crystal; space group; functional; IP [eV]
(001)-oriented RuPb₂Cl₆ surface; No. 12; ML-r²SCAN; 5.42